## LaTa on amorphous ZrO2 with 4.5 O/nm² between them
ML-DFT (r2SCAN) results
remark: a learned potential made the glass; this method failed a lab check
Φm,eff: 3.5 eV

## amorphous Si33.1Zr6.8O21.1N39.1
ML-r2SCAN+rVV10 results
remark: a learned potential made the glass
mass density (ρ): 3.4 g cm⁻³

## largely disordered LuV/Al2O3 stack, with 4.5 interfacial O atoms per nm²
ML-DFT (r2SCAN) results
remark: a learned potential made the glass; this method failed a lab check
Φm,eff: 3.2 eV

## Bi2AsF6 (No. 14)
ML-r2SCAN+U results
shear modulus: 9 GPa

## amorphous Si-Y-Ta-Ti-O (cation ratio Si:Y:Ta:Ti = 60:27:8:5)
ML-DFT (r2SCAN) results
remark: a learned potential made the glass
formation energy per atom (ΔEf): -3.2 eV atom⁻¹

## monolayer HfS2 supported on NiTe2
ML-r2SCAN+rVV10 results
ideal work of separation (unrelaxed): 0.3 J/m²

## La2Rh2Si (No. 15)
ML-DFT (r2SCAN) results
estimated electronic band gap: 0.0 eV

## CaSi2O5 (P21/c)
ML-r2SCANh results
remark: without LO-TO splitting
maximum zone-center phonon frequency (no LO-TO splitting): 1166 cm-1

## InAs/In0.8125Ga0.1875P0.6875Sb0.3125, pseudomorphic on Al0.375Ga0.625Sb(001)
ML-HSE06 + spin-orbit coupling results
remark: this method failed a lab check
electron barrier from InAs into In0.8125Ga0.1875P0.6875Sb0.3125: 0.4 eV

## Hf2GaPt6O13 (No. 11), (110) facet
ML-DFT (r2SCAN) results
work function Φ: 5.5 eV

## W2Be3Ge (No. 63), (111) facet
ML-DFT (r2SCAN) results
work function Φ: 4.6 eV

## Cu2CdGeSeS3 (No. 8)
ML-DFT (r2SCAN) results
remark: without LO-TO splitting
maximum zone-center phonon frequency (no LO-TO splitting): 367 cm-1

## La3PdSi5 (No. 74), neutral missing Pd atom, under palladium-rich conditions
ML-DFT (r2SCAN) results
E_f: 2.4 eV

## BaMoO3(111) deposited on TiO2(110) (P42/mnm)
ML-r2SCAN+rVV10 results
remark: this method failed a lab check
W_sep: 2.3 J/m²

## amorphous gallium-indium-selenium (30 at.% Ga, 18 at.% In and 52 at.% Se)
ML-DFT (r2SCAN) results
remark: a learned potential made the glass
static dielectric constant: 16

## NaCe2PO6 (P21/c)
ML-r2SCAN+rVV10 results
shear modulus: 55 GPa

## CsZr2Sb3O12 (No. 167), Cr atom occupying a Sb lattice site
ML-r2SCAN with HSE06 band edges results
remark: further charges may be stable
E(+1/0) - E_VBM: 1.9 eV

## fcc Co(110) on top of cubic CdSe(110)
ML-r2SCAN+rVV10 with HSE06 band edges results
remark: this method failed a lab check
n-type barrier height: -0.3 eV

## ordered NbInGe0.5Si0.5 (No. 51), (001) facet
ML-DFT (r2SCAN) results
work function Φ: 4.0 eV

## NiSb/InGaAs2(110) stack
ML-DFT (r2SCAN) results
interfacial energy σ: 0.8 J/m²

## Ti2MoRu (No. 123), (001) facet
ML-DFT (r2SCAN) results
work function Φ: 3.7 eV

## β-Al0.75Ga1.25O3/β-YScO3, pseudomorphic on β-Al0.75Ga1.25O3(−201)
an ML model of a dielectric-dependent hybrid + spin-orbit coupling results
remark: this method failed a lab check
electron barrier from β-Al0.75Ga1.25O3 into β-YScO3: 1.3 eV

## monolayer InSe supported on RuAl(110)
ML-r2SCAN+rVV10 with HSE06 band edges results
remark: this method failed a lab check
n-type barrier height: 0.8 eV

## Si0.03125Ge0.96875/Si0.8125Ge0.1875, pseudomorphic on Si0.375Ge0.625(001)
ML-HSE06 + spin-orbit coupling results
remark: this method failed a lab check
hole barrier from Si0.03125Ge0.96875 into Si0.8125Ge0.1875: 0.6 eV

## BaAu2SbBi (No. 119)
ML-r2SCAN+rVV10 results
bulk modulus B0: 65 GPa

## amorphous Zn-In-Sr-O (cation ratio Zn:In:Sr = 68:25:7)
ML-r2SCAN+rVV10 results
remark: a learned potential made the glass
formation energy per atom (E_form): -1.7 eV atom⁻¹

## CsPdSn (No. 62)
ML-r2SCAN+rVV10 results
enthalpy of formation: -0.3 eV atom⁻¹

## In(101) deposited on MnSb(10-10)
ML-r2SCAN+rVV10 results
remark: this method failed a lab check
W_sep: 1.0 J/m²

## Co14NiPt (No. 38)
ML-DFT (r2SCAN) results
bulk modulus B0: 216 GPa

## NdZn (Pm-3m), (211) surface
ML-DFT (r2SCAN) results
work function Φ: 3.1 eV

## crystalline Nb3Ir/ZrO2 stack
ML-DFT (r2SCAN) results
remark: a learned potential made the glass; this method failed a lab check
Φm,eff: 3.8 eV

## PdFeZn4 (No. 12)
ML-DFT (r2SCAN) results
shear modulus: 43 GPa